Formula; Symmetry; Case; Method; Remark; Result
crystalline Ru3Pt on amorphous HfO2; -; -; ML-r2SCAN meta-GGA; a learned potential made the glass; unrelaxed work of separation 1.49 J/m²
film of HfMo2 on InAs(110); -; -; ML-r²SCAN with HSE06 band edges; this method failed a lab check; electron barrier -0.46 eV
Na2HfMoO6; Fm-3m; -; ML-r2SCAN meta-GGA; -; electron effective mass 0.57 m_e
(10-14) Mo2NH surface; R-3m; -; ML-r2SCAN meta-GGA; -; work function 3.91 eV
(20-1) Mg4HfTi5O16 surface; Cm; -; ML-r2SCAN meta-GGA; -; ionization potential 7.10 eV
amorphous Sn0.38Zn0.25Mg0.24In0.13Ox; -; -; ML-r²SCAN+rVV10; a learned potential made the glass; Young's modulus 120 GPa
Hf2N2S; P-3m1; -; ML-r2SCAN meta-GGA; -; hole mass 0.52 m_e
BeCdGe2As4; I-4; at a temperature of 300 K; ML-r2SCAN meta-GGA; -; isotopically pure lattice thermal conductivity 14.3 W/(m K)
Ag2In2Te3S; C2; -; ML-HSE06 hybrid DFT; -; electronic permittivity 8.01
NbVC; P3m1; -; ML-r2SCAN meta-GGA; -; shear modulus 103 GPa
amorphous Al0.64Y0.24Hf0.12Ox; -; -; ML-r²SCAN+rVV10; a learned potential made the glass; density 4.64 g/cm³
Cs3RbW2S8; Pc; -; ML-HSE06+D3; -; formation energy -1.08 eV/atom
zirconium(IV) carbonate (Zr(CO3)2); P-1; -; ML-r²SCAN+rVV10; -; electron effective mass 1.56 m_e
LaSc2Al2GaPd9; Cmcm; -; ML-r2SCAN meta-GGA; -; plasma frequency 3.42 eV
chalcopyrite AgAlTe2(110) with a MAX-phase Ti2GaN(0001) overlayer; -; -; ML-r²SCAN+rVV10 with HSE06 band edges; this method failed a lab check; electron barrier 0.65 eV
Mg4MnAg4Pd7; R-3; -; ML-r2SCAN meta-GGA; -; formation energy -0.44 eV/atom